Estimated by a model fitted to DFT

γ′-Cu$_3$Al(021)/rhombohedral RbLaO$_2$(10-14) stack; ML-predicted r2SCAN+rVV10 (remark: this method failed a lab check: work of separation); work of interfacial separation: 0.9 J/m²
CsCl-type TlCl(110)/orthorhombic CaTiO$_3$(001) stack; ML-predicted r2SCAN+rVV10; work of interfacial separation: 0.8 J/m²
cubic LaS(100)/bcc V(110) stack; ML-predicted r2SCAN+rVV10; work of interfacial separation: 2.1 J/m²
I4/mmm HfH2(101) on F-43m BeTe(100); ML-predicted r2SCAN+rVV10 (remark: this method failed a lab check: work of separation); work of interfacial separation: 1.3 J/m²
trigonal TiSe$_2$(0001)/cubic Ti$_2$C(111) stack; ML-predicted r2SCAN+rVV10; work of interfacial separation: 3.2 J/m²
P4/mmm NbRu(101) on Fd-3m Pd13Te3(100); ML-predicted r2SCAN+rVV10; work of interfacial separation: 3.8 J/m²
cubic MgAu(100)/trigonal La$_2$O$_2$S(01-11) stack; ML-predicted r2SCAN+rVV10 (remark: this method failed a lab check: work of separation); work of interfacial separation: 0.9 J/m²
tetragonal ZrSiS(001)/cubic Fe(100) stack; ML-predicted r2SCAN+rVV10; work of interfacial separation: 1.8 J/m²
tetragonal SrMoO$_4$(001)/cubic MgS(100) stack; ML-predicted r2SCAN+rVV10; work of interfacial separation: 1 J/m²
fcc Rh(100)/tetragonal MnO$_2$(110) stack; ML-predicted r2SCAN+rVV10 (remark: this method failed a lab check: work of separation); work of interfacial separation: 2.2 J/m²
CsCl-type HoHg(110)/B$_{27}$-TiB(001) stack; ML-predicted r2SCAN+rVV10; work of interfacial separation: 3 J/m²
cubic Ir$_3$Ge$_7$(100)/zinc-blende AlSb(100) stack; ML-predicted r2SCAN+rVV10 (remark: this method failed a lab check: work of separation); work of interfacial separation: 1.8 J/m²
cubic TiC(100)/rhombohedral MoB$_2$(01-12) stack; ML-predicted r2SCAN+rVV10; work of interfacial separation: 3 J/m²
cubic Mo$_3$Ge(100)/rock-salt NdTe(100) stack; ML-predicted r2SCAN+rVV10; work of interfacial separation: 2.1 J/m²
cubic TaN(100)/orthorhombic Ba$_2$ZnAs$_2$(010) stack; ML-predicted r2SCAN+rVV10 (remark: this method failed a lab check: work of separation); work of interfacial separation: 0.9 J/m²
cubic LaMg(100)/orthorhombic TiGe$_2$(111) stack; ML-predicted r2SCAN+rVV10; work of interfacial separation: 2.8 J/m²